Estimates for ideal, clean interfaces

hexagonal Hf(0001)/tetragonal TiGa₃(112) | ML-estimated r2SCAN+rVV10 | interface separation energy 3.55 J/m^2
hexagonal YCu₅(0001)/hexagonal CrSb(0001) | ML-estimated r2SCAN+rVV10 | interface separation energy 2.15 J/m^2
Pm-3m AuZn(111) on Fm-3m Pt(111) | ML-estimated r2SCAN+rVV10 | interface separation energy 3.4 J/m^2
trigonal Ti₂O(0001)/cubic CdTe(111)B | ML-estimated r2SCAN+rVV10 (remark: this method failed a lab check: work of separation) | interface separation energy 2.54 J/m^2
orthorhombic Nb₃B₄(001)/hexagonal Ti₅Si₃(10-11) | ML-estimated r2SCAN+rVV10 | interface separation energy 4.68 J/m^2
Fm-3m Ag(110) on P-3m1 Nd2O3(01-11) | ML-estimated r2SCAN+rVV10 (remark: this method failed a lab check: work of separation) | interface separation energy 0.87 J/m^2
β′-NbRu(101)/β-Mo₂N(101) | ML-estimated r2SCAN+rVV10 | interface separation energy 5.19 J/m^2
tetragonal Mo₅Si₃(110)/cubic PtAl(110) | ML-estimated r2SCAN+rVV10 | interface separation energy 4.04 J/m^2
cubic TiRu(100)/hexagonal GaN(10-10) | ML-estimated r2SCAN+rVV10 (remark: this method failed a lab check: work of separation) | interface separation energy 3.02 J/m^2
cubic YMg(111)/WC-type MoP(0001) | ML-estimated r2SCAN+rVV10 | interface separation energy 3.31 J/m^2
tetragonal BiOF(001)/monoclinic LaTaO₄(001) | ML-estimated r2SCAN+rVV10 | interface separation energy 0.89 J/m^2
P42/mnm TaO2(100) on R-3m CuGaO2(11-20) | ML-estimated r2SCAN+rVV10 (remark: this method failed a lab check: work of separation) | interface separation energy 1.77 J/m^2
tetragonal MgSiAs₂(001)/cubic KTaO₃(110) | ML-estimated r2SCAN+rVV10 | interface separation energy 1.36 J/m^2
tetragonal Ni₃P(100)/cubic KBr(110) | ML-estimated r2SCAN+rVV10 (remark: this method failed a lab check: work of separation) | interface separation energy 0.58 J/m^2
P4/mbm Mo3B2(100) on Fm-3m TiC(100) | ML-estimated r2SCAN+rVV10 | interface separation energy 4.33 J/m^2
trigonal IrGe₄(10-11)/tetragonal Ba₂PbO₄(001) | ML-estimated r2SCAN+rVV10 (remark: this method failed a lab check: work of separation) | interface separation energy 1.36 J/m^2
orthorhombic HfTe₅(010)/orthorhombic Y₃Ge₄(001) | ML-estimated r2SCAN+rVV10 | interface separation energy 0.94 J/m^2
stannite Cu₂CdGeTe₄(103)/hexagonal MoS₂(0001) | ML-estimated r2SCAN+rVV10 | interface separation energy 0.23 J/m^2
tetragonal TlInSe₂(100)/tetragonal Na₂HgO₂(001) | ML-estimated r2SCAN+rVV10 | interface separation energy 0.22 J/m^2
I4/mmm TiGa3(112) on Fm-3m Ir(111) | ML-estimated r2SCAN+rVV10 | interface separation energy 4.3 J/m^2
α-V₃S(110)/fluorite-type PtIn₂(110) | ML-estimated r2SCAN+rVV10 | interface separation energy 2.24 J/m^2
fcc Cu(111)/rhombohedral KNdS₂(10-14) | ML-estimated r2SCAN+rVV10 (remark: this method failed a lab check: work of separation) | interface separation energy 0.91 J/m^2
hexagonal Co(10-10)/cubic BaSe(100) | ML-estimated r2SCAN+rVV10 (remark: this method failed a lab check: work of separation) | interface separation energy 0.95 J/m^2
I4/mcm Ta5Ge3(110) on I4/mmm Li2CN2(101) | ML-estimated r2SCAN+rVV10 (remark: this method failed a lab check: work of separation) | interface separation energy 1.59 J/m^2
tetragonal Ti₅Te₄(100)/CsCl-type NdZn(110) | ML-estimated r2SCAN+rVV10 | interface separation energy 1.15 J/m^2
kagome CoSn(0001)/monoclinic ZnV₂O₆(10-1) | ML-estimated r2SCAN+rVV10 (remark: this method failed a lab check: work of separation) | interface separation energy 1.25 J/m^2
cubic RhSi(111)/cubic C(111) | ML-estimated r2SCAN+rVV10 (remark: this method failed a lab check: work of separation) | interface separation energy 4.53 J/m^2
YSi(111) (CrB structure)/Pt(111) interface | ML-estimated r2SCAN+rVV10 (remark: this method has passed no lab check, and failed one on pairs that react) | work of interfacial separation per unit area 3.97 J/m^2
L12 NbIr₃(110)/orthorhombic La₃TaO₇(001) | ML-estimated r2SCAN+rVV10 (remark: this method failed a lab check: work of separation) | interface separation energy 2.6 J/m^2
β-Ta₂N(0001)/L12 NbIr₃(111) | ML-estimated r2SCAN+rVV10 | interface separation energy 6.03 J/m^2
C2/m Ga2O3(100) on Cmm2 V2MoO8(010) | ML-estimated r2SCAN+rVV10 | interface separation energy 0.95 J/m^2
orthorhombic Ru₅Si₃(010)/rhombohedral NdAlO₃(01-12) | ML-estimated r2SCAN+rVV10 (remark: this method failed a lab check: work of separation) | interface separation energy 1.62 J/m^2